{"compound": "orthorhombic BeSiN2(010)/rhombohedral MoS2(0001) heterojunction", "method": "ML-r2SCAN+rVV10 with HSE06 band edges", "band offset CBM(BeSiN2) − CBM(MoS2) [eV]": 3.62}
{"compound": "cubic YN(100)/cubic SrTe(100) heterojunction", "method": "ML-r2SCAN+rVV10 with HSE06 band edges", "band offset CBM(YN) − CBM(SrTe) [eV]": -0.75}